A fitted model's guesses for materials that may not exist

Hg2CdS3 (space group Cmc21), N(S) center, at the chemical potential limit most favorable to the defect
functional: ML-r2SCAN with HSE06 band edges
remark: further charges may be stable
formation energy for E_F in the middle of the band gap: 3.96 eV